| crystal | symmetry | system | method | remark | result |
|---|---|---|---|---|---|
| cubic Fe4 Sc1 Zn1 (111) | No. 216 | - | ML-RPBE | - | RPBE adsorption energy of COOH -1.6 eV |
| CaHfO$_{3}$/La$_{x}$Bi$_{1-x}$InO$_{3}$ (x = 0.5), pseudomorphic on KTaO$_{3}$(001) | - | - | an ML model of a dielectric-dependent hybrid with spin–orbit coupling | this method failed a lab check | conduction band lineup (La$_{0.5}$Bi$_{0.5}$InO$_{3}$ measured from CaHfO$_{3}$) -1.4 eV |
| monoclinic Ca1 Ir1 O4 | No. 7 | - | ML-DFT-r2SCAN | - | hole effective mass m$_{p}$* 5 m_0 |
| non-crystalline SiO$_{2}$-Al$_{2}$O$_{3}$ (26.6 mol% Al$_{2}$O$_{3}$, balance SiO$_{2}$) | - | - | ML-r2SCAN+rVV10 | a learned potential made the glass | formation energy E$_{f}$ -3.0 eV atom⁻¹ |
| non-crystalline Si$_{0.78}$Ga$_{0.22}$O$_{1.89}$ | - | - | ML-DFT-r2SCAN | a learned potential made the glass | ε(0) 4.7 |
| orthorhombic Al2 Ga5 Sc9 | No. 63 | Sc_Ga + Ga_Sc antisite pair, charge: 0 | ML-DFT-r2SCAN | - | close anti-site pair energy 1.7 eV |
| hexagonal Mo1 N4 Sr1 Zn2 | No. 179 | - | ML-DFT-r2SCAN | - | heat of formation -0.5 eV atom⁻¹ |
| Zn5As2S10 | C222 | (011) surface, from the bulk band edges | ML-DFT-HSE06 | - | IP 6.6 eV |
| tetragonal Cu1 La3 N1 | No. 127 | - | ML-r2SCAN+rVV10 | - | K$_{0}$ 70 GPa |
| film of Rh (001) on Sc$_{2}$O$_{3}$ (110) (bixbyite type) | - | - | ML-r2SCAN+rVV10 with HSE06 band edges | - | n-type Schottky barrier 2.6 eV |
| non-crystalline La$_{2}$O$_{3}$-ZrO$_{2}$-Ta$_{2}$O$_{5}$ (42.5 mol% ZrO$_{2}$ and 15 mol% Ta$_{2}$O$_{5}$, balance La$_{2}$O$_{3}$) | - | - | ML-r2SCAN+rVV10 | a learned potential made the glass | material density 6.5 g/cm³ |
| amorphous Zn54S35Si11 oxide | - | - | ML-r2SCAN+rVV10 | a learned potential made the glass | material density 3.9 g/cm³ |
| tetragonal Au1 Cu9 Ni2 | No. 123 | - | ML-DFT-r2SCAN | - | modulus of rigidity (G) 59 GPa |
| rhombohedral Cl1 Cs2 I1 | No. 166 | - | ML-r2SCAN+rVV10 | - | hole effective mass m$_{p}$* 4 m_0 |
| orthorhombic Co1 Ga6 Mg2 O24 Te3 | No. 65 | at 300 K | ML-r2SCAN+U | - | κ$_{lat}$ without phonon-isotope scattering 12 W/mK |
| non-crystalline SiO$_{2}$-Y$_{2}$O$_{3}$-B$_{2}$O$_{3}$ (18.4 mol% Y$_{2}$O$_{3}$ and 13.2 mol% B$_{2}$O$_{3}$, balance SiO$_{2}$) | - | - | ML-r2SCAN with HSE06's shift | a learned potential made the glass; this method failed a lab check | predicted Tauc-plot optical bandgap 6.6 eV |